Estimates, from a fitted model

ML-estimated direct bandgap [eV]:
Mn0.994Fe0.006O (No. 225): 3.44
Mn6Ge2Ir6S19: 1.25
Li4SnC8Se2F20: 4.76
SrAg2SnTe4: 0.77
FeBi0.25Y1.75O4: 2.21
GeSe0.79S0.21 (Pnma): 1.26
YbTlTe2: 0.59
Ge0.95Se0.15S0.85: 1.55
MgSc2SiS6: 2.98
PrAl3C3: 1.60
NiGa2S1.2Se2.8: 1.30
ZnAl0.71Ga1.29O4: 5.55
BiS0.9Se0.1I: 1.59
CsScS2: 3.46
RuIn4As4: 0.79
HfO5: 3.59
NbRbS3: 1.23
Ge0.4Sn0.6S: 1.38
BSeI: 3.12
Ni0.93Cr0.07WO4: 2.84
RbH2C6S4Hf4N2: 2.62
Zn3Te2F2 (No. 199): 2.51
Sr3Te2I2: 3.37
HgH12C6S4Al2: 4.12
AsIrSe4: 1.31
Bi2H18C3Br9N3: 3.11
Li3NbS4: 3.22
Al4GeC4 (P63mc): 2.87
Cd0.97Cu0.03O: 2.09
K2LiGaP2: 2.32
Cs2AgBiI2.02Br3.98: 2.40
La2ZnO4: 4.51